Estimates, from a fitted model

Columns: ML-estimated volume per atom [Å³]; ML-estimated Young's modulus [gigapascals]; ML-estimated enthalpy of formation [eV/atom]
Eu2HfN3 = 14.9 214 -1.68
Bi4Ta2O11 = 14.3 124 -2.02
Rb2CrPdCl6 (I4/mmm) = 26 27.3 -1.59
AuS = 21 36.1 -0.04
Ca4Sn2O7F2 = 13.2 140 -2.99
Y2VCoO6 = 11.3 179 -3.02
CsMn2Te3 (Cmcm) = 35 22.6 -0.73
Nb4Se12I = 25 48.3 -0.70